Surrogate-model predictions

monoclinic HfO2, lithium in place of one hafnium atom paired with a zirconium atom occupying a hafnium site; ML-estimated HSE06; energy lowering upon pairing, Li_Hf(+1) + Zr_Hf(0) → Li_Hf–Zr_Hf(+1): 0.01 eV
silicon, platinum replacing a silicon atom paired with an extra, interstitial manganese atom; ML-predicted HSE06; fixed-charge binding energy for Pt_Si(-1) + Mn_i(0) → Pt_Si–Mn_i(-1): 1.46 eV
α-quartz SiO2, nearest-neighbour pair of the Cu interstitial and P on the Si sublattice; estimated HSE06; complex binding energy with E_F at the conduction band's bottom: 0.47 eV
wurtzite GaN, As at a Ga site next to substitutional Re on the Ga sublattice; ML-estimated HSE06; defect-pair binding energy for As_Ga(0) + Re_Ga(-1) → As_Ga–Re_Ga(-1): 0.68 eV
bulk 2H-MoS2, Fe on Mo's site next to Ge on Mo's site; ML-estimated HSE06; complex binding energy, Fe_Mo(0) + Ge_Mo(0) → Fe_Mo–Ge_Mo(0): -0.08 eV
zinc-blende GaAs, one Sr atom in place of a host Ga atom next to B on the Ga sublattice; estimated HSE06; binding energy evaluated at the valence band's top: 0.45 eV
4H-SiC, Be replacing a Si atom next to substitutional Sn on the C sublattice; surrogate HSE06 (remark: shallow levels aren't counted); ε(+2/+1) referenced to the valence band edge: 0.35 eV
α-Al2O3, complex of the Be-on-Al substitution and Be substituting for Al at nearest-neighbour separation; estimated HSE06 (remark: shallow levels aren't counted); position of the 0/-1 level above the VBM: 1.63 eV
wurtzite ZnO (space group P63mc), Cu substituting for Zn and an interstitial Na atom side by side; surrogate HSE06; E_B (neutral): 0.85 eV
tetragonal SrTiO3, nearest-neighbor pair of a La_Sr substitution and cadmium in place of one titanium atom; ML-estimated HSE06; binding energy (positive if they attract) (Cd_Ti(-2) + La_Sr(+1) → Cd_Ti–La_Sr(-1)): -0.01 eV
germanium, Re atom occupying a Ge site beside Cu on the Ge site; estimated HSE06; energy lowering upon pairing, Cu_Ge(-1) + Re_Ge(+1) → Cu_Ge–Re_Ge(0): 2.04 eV
wurtzite AlN, Sn on Al's site next to Ti on Al's site; ML-HSE06 (remark: shallow levels aren't counted); location of ε(+1/0) above the valence band edge: 4.14 eV